Approximate values from a learned model for known or invented materials (not simulated directly).

With ML-r2SCAN, we obtain for neutral v_N in Th5N6H2 (P3_221, #154) (N-rich regime) an E_f of 3.7 eV. With ML-r2SCAN, we obtain for neutral v_O in Yb3Ga2Si3O12 (Ia-3d, #230) (O-rich regime) an E_f of 5.5 eV. With ML-r2SCAN, we obtain for a neutral O vacancy in CaAlFeTiO6 (P21) (O-rich) an E_f of 4.4 eV. With ML-r2SCAN, we obtain for neutral v_Cu in Cu6Sb5 (C2/c, #15) (Cu-rich regime) an E_f of 0.2 eV. Calculations on a neutral Se vacancy in BaLa2ZnSe5 (R3m) (Se-rich) with ML-r2SCAN yield an E_f of 3.0 eV. Calculations on neutral v_Te in Li4Tl3InBi8Te16 (Imm2, #44) (Te-rich regime) with ML-r²SCAN+rVV10 yield an E_f of 1.4 eV. With ML-r2SCAN, we obtain for neutral v_Zn in Sc2Co3Zn (P-31m, #162) (Zn-rich regime) an E_f of 1.9 eV. Calculations on neutral v_Hf in Hf2Ag9Zn (P4/mmm, #123) (Hf-rich regime) with ML-r2SCAN yield an E_f of 1.0 eV. With ML-r2SCAN, we obtain for neutral Va_V in V3Co (Fm-3m, #225) (V-rich regime) an E_f of 2.6 eV. With ML-r2SCAN, we obtain for neutral v_Ta in Ta4FeRh (P4/mcc, #124) (Ta-rich regime) an E_f of 3.1 eV. Calculations on neutral v_Lu in Lu3C2Sb (P6_3/mmc, #194) (Lu-rich regime) with ML-r2SCAN yield an E_f of 4.7 eV. With ML-r²SCAN+rVV10, we obtain for neutral v_Te in Mg2ZnTe3 (Cc, #9) (Te-rich regime) an E_f of 3.6 eV. Calculations on neutral v_O in Ba3Te2O7 (C2/c, #15) (O-rich regime) with ML-r2SCAN yield an E_f of 2.8 eV. Calculations on neutral v_Ir in Ni2Ir3Si5 (Ibam, #72) (Ir-rich regime) with ML-r2SCAN yield an E_f of 1.9 eV. With ML-r²SCAN+rVV10, we obtain for a neutral F vacancy in Sr3Cl2F4 (P4/nmm) (F-rich) an E_f of 7.0 eV. Calculations on neutral v_Ho in HoNi5Si3 (Pnma, #62) (Ho-rich regime) with ML-r2SCAN yield an E_f of 4.2 eV. Calculations on neutral v_Au in Zr2Zn9Ni6Au2 (Cc, #9) (Au-rich regime) with ML-r2SCAN yield an E_f of 1.3 eV. With ML-r2SCAN, we obtain for neutral v_Ru in Ba3Sr3Ru4O14 (C2/m, #12) (Ru-rich regime) an E_f of 1.1 eV. Calculations on neutral v_Sb in WSb2 (C2/m, #12) (Sb-rich regime) with ML-r2SCAN yield an E_f of 1.6 eV. With ML-r2SCAN, we obtain for neutral v_N in Zr2InN (Cmcm, #63) (N-rich regime) an E_f of 4.1 eV. Calculations on neutral v_Fe in FeNiB2 (Pmmn, #59) (Fe-rich regime) with ML-r2SCAN yield an E_f of 1.6 eV. With ML-r2SCAN, we obtain for a neutral Rh vacancy in LaRhPtIn (P-3m1) (Rh-rich) an E_f of 0.7 eV. With ML-r2SCAN, we obtain for neutral v_O in PtGaO4 (I4_1md, #109) (O-rich regime) an E_f of 1.7 eV. Calculations on a neutral Y vacancy in YPtIn (P-62m) (Y-rich) with ML-r2SCAN yield an E_f of 3.7 eV. Calculations on neutral v_Cu in Cu6SnSbPd2 (Cc, #9) (Cu-rich regime) with ML-r2SCAN yield an E_f of 0.1 eV. With ML-r²SCAN+rVV10, we obtain for neutral v_Zn in Ag2ZnSnSe3Po (Cm, #8) (Zn-rich regime) an E_f of 1.6 eV. With ML-r²SCAN+rVV10, we obtain for a neutral Te vacancy in Bi4SnTe7 (P-3m1) (Te-rich) an E_f of 1.8 eV. With ML-r2SCAN, we obtain for neutral v_O in InLa3O6 (C2, #5) (O-rich regime) an E_f of 4.4 eV. With ML-r²SCAN+U, we obtain for neutral v_Co in BaCo2O(PO4)2 (C2, #5) (Co-rich regime) an E_f of 5.7 eV. Calculations on neutral v_As in ordered InP0.5As0.5 (I-42d, #122) (As-rich regime) with ML-r²SCAN+rVV10 yield an E_f of 2.9 eV. Calculations on neutral v_O in YNiO(PO4) (P312, #149) (O-rich regime) with ML-r2SCAN yield an E_f of 4.7 eV. Calculations on a neutral O vacancy in Ba8Co5Sn7O28 (P1) (O-rich) with ML-r²SCAN+U yield an E_f of 2.8 eV.